orthorhombic lithium bismuth selenide (LiBiSe2) (space group Immm), (110) surface by ML-r²SCAN+rVV10 -> ionization potential 5.12 eV
orthorhombic mercury beryllium sulfide (Hg2BeS3) (space group Cmc2_1), (110) surface, from the bulk band edges by ML-DFT (r2SCAN) -> ionization potential 5.96 eV